Machine-learning estimates, not calculations

{"compound": "monoclinic HfO2", "space_group": "P21/c", "system": "vacancy of O next to interstitial Cu", "method": "estimated HSE06 hybrid DFT", "remark": "shallow levels aren't counted", "(+1/+3) level relative to the valence band maximum [eV]": 3.16}